| formula | symmetry | method | valence-band spin-splitting strength α_v [eV Å] |
|---|---|---|---|
| tetragonal Ag2BeSnSe4 | No. 82 | ML-r2SCAN + SOC | 0.3349 |
| tetragonal Ac2Si2O5Te2 | No. 139 | ML-r2SCAN + SOC | 0.0000 |
| monoclinic Pb5H5NiO4 | No. 15 | ML-r2SCAN + SOC | 0.0000 |
| tetragonal Mg2AlO3Br | No. 129 | ML-r2SCAN + SOC | 0.0000 |
| CsInW2O8 | P-3m1 | ML-r2SCAN + SOC | 0.0000 |
| trigonal KLiTcF6 | No. 163 | ML-r2SCAN + SOC | 0.0000 |
| cubic Ca2GaTaO6 | No. 225 | ML-r2SCAN + SOC | 0.0000 |
| monoclinic Rb3NaTh2P4S12 | No. 12 | ML-r2SCAN + SOC | 0.0000 |
| orthorhombic LiNiVO4 | No. 74 | ML-r2SCAN + SOC | 0.0000 |
| rhombohedral Ca2WO2Cl | No. 166 | ML-r2SCAN + SOC | 0.0000 |
| triclinic Ba7SbAsCl14 | No. 2 | ML-r2SCAN + SOC | 0.0000 |
| monoclinic Hf2TeS6 | No. 12 | ML-r2SCAN + SOC | 0.0000 |